Calculated results with some random noise added

approximate r2SCAN predicts that Cr migration by the interstitial mechanism in BN (F-43m) (zinc-blende, charge 0) (remark: At the highest saddle the closed shell isn't the lowest electronic state) has a migration barrier (in all three dimensions) of 4.51 eV.
approximate HSE06 predicts that a vacancy on the O sublattice with the Si vacancy as its nearest neighbour in ZrSiO4 (I41/amd) (remark: v_O–v_Si can rearrange into a lower defect) has a transition level for -2/-3 relative to the VBM of 5.94 eV.
approximate HSE06 gives C on O's site next to Ge on Ga's site in β-Ga2O3 a transition level above valence band (0/-1) of 3.26 eV.
approximate HSE06 predicts that S at a N site paired with Sc at an Al site in wurtzite AlN has a pair binding energy for a Fermi level at the conduction band's bottom of 0.55 eV.
approximate HSE06 gives N on O's site in Hf0.5Zr0.5O2 in hafnia's polar orthorhombic form, with Hf and Zr in alternate (001) planes a (+1/-1) level measured from the valence band maximum of 1.86 eV.
approximate HSE06 gives Zn at an interstitial site immediately neighbouring one N atom in place of a host O atom in zincite (ZnO) an association energy for N_O(0) + Zn_i(+2) → N_O–Zn_i(+2) of 0.36 eV.
approximate HSE06 gives the nearest-neighbour configuration of B substituting for Be and F at a site normally held by O in wurtzite BeO (remark: B_Be–F_O can rearrange into a lower defect) a binding energy (positive if they attract) (B_Be(-1) + F_O(-1) → B_Be–F_O(-2)) of 1.74 eV.
approximate HSE06 gives Al occupying one Zr site next to one Al atom in place of a host Zr atom in monoclinic ZrO2 a complex binding energy, Al_Zr(-1) + Al_Zr(-1) → Al_Zr–Al_Zr(-2) of 0.06 eV.
approximate HSE06 gives Ta on Mo's site next to interstitial H in bulk 2H-MoS2 a pair binding energy (Ta_Mo(-1) + H_i(+1) → Ta_Mo–H_i(0)) of 0.37 eV.
approximate HSE06 gives substitutional yttrium on the hafnium sublattice beside strontium at a hafnium site in monoclinic HfO2 (P21/c) (remark: the host may rearrange around Sr_Hf–Y_Hf(0); the host may rearrange around Sr_Hf–Y_Hf(-1)) a position of the 0/-1 level above the VBM of 0.55 eV.
approximate HSE06 predicts that the Ga_As-N_As pair in zinc-blende GaAs has a binding energy, neutral complex from neutral partners of 0.15 eV.
approximate HSE06 gives Ge on C's site next to interstitial H in diamond (C) (remark: Ge_C–H_i(0) is lower with its parts further apart) a E(+1/0) − E_VBM of 2.17 eV.
approximate r2SCAN gives vacancy-mediated Sn_Ti (V_Ti partner) in rock-salt TiC (remark: The search reached its limit of time before it had tried every likely hop, so a lower path is likelier than usual; In r2SCAN the search met a form with two or more host atoms on other elements' sites, 4.6 eV under the path's top; The C atoms round a vacancy of Ti can bond to each other in many ways, of which a search meets only some) a kinetic barrier to long-range diffusion (in all three dimensions) of 5.6 eV.
approximate HSE06 gives the Mg_Si substitutional defect paired with substitutional Mg on the Si site at nearest-neighbour distance in α-quartz SiO2 (P3221) (remark: Mg_Si–Mg_Si(-3) may not be converged; Mg_Si–Mg_Si(-4) may not be converged; Mg_Si–Mg_Si can rearrange into a lower defect) a -3/-4 thermodynamic level (from VBM) of 4.94 eV.
approximate HSE06 predicts that Hf on In's site next to N on O's site in bixbyite In2O3 has a binding energy (positive if they attract) (Hf_In(+1) + N_O(+1) → Hf_In–N_O(+2)) of -0.08 eV.
approximate r2SCAN gives Mn migration by the interstitial mechanism in Si (Fd-3m) (diamond-cubic, charge +1, unpaired electrons: 4) a kinetic barrier to long-range diffusion (in all three dimensions) of 0.84 eV.